ML-r²SCAN+rVV10 predicts that LiH9C5O2 [P2_1/c, monoclinic] has an effective mass of electrons of 3.8 mₑ.

ML-r²SCAN+U gives the calcium cobalt indium oxide Ca4Co3InO10 [Pm, monoclinic] an effective mass of electrons of 3.0 mₑ.

ML-r²SCAN+U gives the lanthanum rhodium tantalum oxide LaRhTaO6 [P-31c, trigonal] an effective mass of electrons of 8.4 mₑ.

ML-r²SCAN+rVV10 predicts that FeSi2P4 [C2, monoclinic] has an effective mass of electrons of 0.73 mₑ.

ML-DFT-r2SCAN predicts that MnAl2Si2O7(OH)2·H2O [Pnma, orthorhombic] has an effective mass of electrons of 0.50 mₑ.

ML-r²SCAN+rVV10 predicts that Ca3ScSb3 [P21/c] has an effective mass of electrons of 2.23 mₑ.

ML-r²SCAN+rVV10 predicts that Rb2CdBr3F [Immm, orthorhombic] has an effective mass of electrons of 0.41 mₑ.

ML-DFT-r2SCAN gives C2H9N4O5P [P-1, triclinic] an effective mass of electrons of 6.0 mₑ.

ML-r²SCAN+rVV10 predicts that Cs2AgYSb2 [Ibam] has an effective mass of electrons of 0.89 mₑ.

ML-r²SCAN+rVV10 gives Ge2P2Se5 [P-3m1, trigonal] an effective mass of electrons of 0.215 mₑ.

ML-r²SCAN+rVV10 gives In3Mo2Ru3S2F30 [P2_1, monoclinic] an effective mass of electrons of 36 mₑ.

ML-r²SCAN+rVV10 predicts that the magnesium aluminum sulfide MgAlS3 [C2/m, monoclinic] has an effective mass of electrons of 0.72 mₑ.

ML-r²SCAN+U gives CuZnPu2O8 [P1] an effective mass of electrons of 4.8 mₑ.

ML-r²SCAN+rVV10 gives Zn(NO2)F3 [P6_3/m, hexagonal] an effective mass of electrons of 7.3 mₑ.

ML-r²SCAN+U predicts that TiSn2Fe3(SO4)6 [P1, triclinic] has an effective mass of electrons of 28 mₑ.

ML-DFT-r2SCAN gives BaBe9CoCN6 [Cmcm] an effective mass of electrons of 1.47 mₑ.

ML-DFT-r2SCAN gives rubidium indium selenide (RbInSe2) [I-42d, tetragonal] an effective mass of electrons of 0.235 mₑ.

ML-DFT-r2SCAN gives AuCdAlS3 [Cm] an effective mass of electrons of 0.204 mₑ.

ML-DFT-r2SCAN predicts that the rubidium potassium beryllium fluoride RbK2Be2F7 [P2_1/c, monoclinic] has an effective mass of electrons of 0.59 mₑ.

ML-DFT-r2SCAN gives EuCuSF [I4/mmm, tetragonal] an effective mass of electrons of 0.40 mₑ.

ML-r²SCAN+rVV10 predicts that FrRbBr2Cl12 [R-3m] has an effective mass of electrons of 1.52 mₑ.

ML-DFT-r2SCAN gives Li6SeS2 [C2/m] an effective mass of electrons of 0.47 mₑ.

ML-DFT-r2SCAN predicts that caesium perchlorate (CsClO4) [Pnma, orthorhombic] has an effective mass of electrons of 0.56 mₑ.

ML-r²SCAN+rVV10 gives C12H8F12I2N2 [P-1] an effective mass of electrons of 5.3 mₑ.